## orthorhombic Y$_{3}$LiS$_{4}$ in Cmmm, #65
ML-r2SCAN meta-GGA results
phonon-limited resistivity at 300 K: 28.9 μΩ cm

## orthorhombic IrNi$_{4}$La in Cmmm, #65
ML-r2SCAN meta-GGA results
phonon-limited resistivity at 300 K: 22.5 μΩ cm